Rough figures, taken from calculations and perturbed at random

Task: estimate the approximate DFT-HSE06 result for a zirconium–vacancy defect pair (ZrLa–VLa) in hexagonal La2O3 (space group No. 164) (remark: the host may rearrange around Zr_La–v_La(0)).
Answer: charge-state transition level (0/2-) referenced to the VBM 1.74 eV